However they are worded, all statements below give machine-learned estimates of the named method's results, not calculations or measurements. Some random noise has been added.

For a single Pd interstitial next to an interstitial Mo atom in AlAs, the binding energy (neutral pair relative to its separate neutral parts, positive if bound) expected from ML-estimated HSE06 is 0.4 eV.
The best-site segregation energy (interface minus semiconductor interior) obtained with ML-estimated r2SCAN for an extra Mo atom between lattice sites at the buried interface of Ga-covered Si(110) (remark: an idealized interface) is about -2.2 eV.
The value we adopt for the ML-estimated HSE06 pair binding energy (energy of the isolated neutral defects minus that of the neutral pair) of the Au_i defect directly beside the Ru-on-Ge substitution in SiGe, ordered as zinc blende (the real alloy is random) is 1.7 eV.
The value we adopt for the ML-estimated r2SCAN+rVV10 work of separation (relaxed, with the impurity staying on whichever surface gives the lower energy) of CuZn(110) bonded to CuAl2-type Ni2B(101) with 9.4 atoms of O per square nanometre in between (remark: this method has passed no lab check, and failed one on pairs that react) is 1.4 J/m².
The short answer is that the ML-estimated r2SCAN relaxed film-substrate work of separation for the Sn(100)-on-Nb-ended Nb2AlC(0001) (211 MAX structure) interface carrying an amount of S equivalent to 0.60 ML (remark: not checked against measurements) is 0.4 J/m2.
ML-estimated HSE06 predicts the pair stabilization energy (energy saved by combining two neutral defects into a neutral complex) for a single Mn atom replacing Si with S substituting for Ge as its nearest neighbour in SiGe, ordered as zinc blende (the real alloy is random) to be 2.57 eV.
The ML-estimated HSE06 number for the capture energy (drop in energy on adding one neutral interstitial to the neutral cluster) of Ge containing an extra Zn atom between lattice sites attached to a dopant-vacancy complex of composition As3V is 3.8 eV.
For the interfacial work of separation (both surfaces relaxed, impurity retained by the one that binds it more strongly) of In(101) on C40-type NbSi2(0001) with B impurities at 1.1e15 cm⁻² trapped beneath the film (remark: not checked against measurements), ML-estimated r2SCAN yields 1.05 J/m2.
The ML-estimated HSE06 value of the defect-pair binding energy for the Nb interstitial and a single C interstitial side by side in Ge (remark: all defects neutral) is 2.01 eV.
For an added Na atom on top of the layer captured by a single Mo vacancy in monolayer MoS2 (remark: all defects neutral), the pairwise binding energy expected from ML-estimated HSE06 is 2.1 eV.
For Pt(111) deposited over B impurities at 3.6e14 cm⁻² on B-ended aluminium diboride-type TiB2(0001) (remark: not checked against measurements), the relaxed work of separation (cost per unit area of detaching the film, with the impurity on the more favourable face) expected from ML-estimated r2SCAN is 2.61 J/m².
ML-estimated HSE06 predicts the neutral-pair binding energy (positive when the pair is more stable than its separate neutral parts) for a pair of adjacent defects in AlN (P63mc) comprising Bi substituting for Al and the Se-on-N substitution to be 0.01 eV.
